Approximate values: calculated results with some random noise added.

The approximate HSE pairing energy for neutral defects (energy released on pairing) for a pair made of substitutional Zn and substitutional B (Zn_Si–B_Si) in diamond cubic silicon (Fd-3m, #227) is 0.7 eV.
The approximate r²SCAN+rVV10 with HSE06 band edges data give the E_c(ZrO2) - E_c(Sb2Te3) for cubic ZrO2 (111) on Sb2Te3 (0001) as about 1.88 eV.
Using approximate r²SCAN+rVV10 with HSE06 band edges, we find that the E_v(YScO3) - E_v(ZnSe) for YScO3 (001) on ZnSe (110) is about -1.32 eV.
Entry for vacancy-mediated Ta diffusion on the Nb sublattice in bcc niobium: approximate r²SCAN diffusion activation energy Q = 3.28 eV.
Approximate r²SCAN | crystalline Ni3Cd on amorphous HfO2 with 2 O/nm² between them (remark: a learned potential made the glass) | W_sep (unrelaxed) | about 1.6 J/m²
The approximate r²SCAN functional places the diffusion activation energy Q for vacancy-mediated Re diffusion on the Ni sublattice in fcc nickel at about 3.3 eV.
Approximate HSE06 + spin-orbit coupling E_c(AlAs0.1875Sb0.8125) - E_c(In0.125Al0.875As) for In0.125Al0.875As/AlAs0.1875Sb0.8125 on InP(001): about 0.1 eV.
Approximate HSE metastable double donor level (2+/1+) above E_v for Sb on Si's site next to interstitial Cl in diamond cubic Si (Fd-3m) (remark: Sb_Si–Cl_i(+2) is lower with its parts further apart): 0.5 eV.
The entry for the Ti (0001)–V-terminated V3Si (001) (A15 type) interface records the approximate r²SCAN+rVV10 interface separation energy as about 4.39 J/m².
Entry for a substitutional Sn impurity (Ge or Si site) at the Si0.5Ge0.5-on-Si(111) interface (0.65×10¹⁴ cm⁻²) (remark: the alloy is an ordered stand-in): approximate r²SCAN interfacial segregation energy (Si bulk reference) = about -0.01 eV.
Modelling a pair made of a Ge substitutional on Si and a C substitutional on O (Ge_Si–C_O) in quartz (silica) (P3_221, #154) (remark: C_O–Ge_Si(+2) has rearranged away from the named sites; C_O–Ge_Si can rearrange into a lower defect) with approximate HSE, one finds that the metastable double donor level (2+/1+) below E_c is about 4.9 eV.
Modelling a pair made of a Ti substitutional on Hf and a Sr substitutional on Hf (Ti_Hf–Sr_Hf) in HZO (Pc, #7, alloy with ordered site occupancy) with approximate HSE, one finds that the metastable double acceptor level (1-/2-) below E_c is 4.40 eV.
The approximate HSE pairing energy for (N_O–V_O)^{2+} from N_O^{0} + V_O^{2+} (energy released on pairing) for N on O's site next to a vacancy of O in alpha-quartz SiO2 (P3221) (remark: N_O–v_O(+2) has rearranged away from the named sites) is 0.7 eV.
Density functional theory with approximate HSE06 + spin-orbit coupling puts the E_c(Al0.125Ga0.875Sb) - E_c(In0.75Ga0.25As0.75Sb0.25) for In0.75Ga0.25As0.75Sb0.25/Al0.125Ga0.875Sb on Al0.125Ga0.875Sb(110) at about 0.7 eV.
Approximate HSE06 + spin-orbit coupling energy of segregation from the bulk for an amorphous Ti0.50Si0.50 contact on Si (sample 17) with C at void site 3 of the film, next to 3 Ti and 3 Si atoms: about -1.07 eV.
In approximate LDA (Quantum ESPRESSO, on a learned potential's structure), the segregation energy per defect associated with Ru (20-23) GB with O_i (site 1) + S_Ru (loose site) + vacancy V_Ru (tight site) is -2.62 eV.
Using approximate r²SCAN, we find that the interfacial segregation energy relative to bulk In0.5Ga0.5P for an interfacial Be impurity occupying the Al, Ga or In site in the In0.5Al0.5P-on-In0.5Ga0.5P(001) heterostructure (1.55×10¹⁴ cm⁻²) is -0.11 eV.
When interstitial Ge (Ge_i) diffusion in 3C-silicon carbide (4+ charge state) is treated with approximate HSE, the barrier to long-range migration in three dimensions is about 3.7 eV.
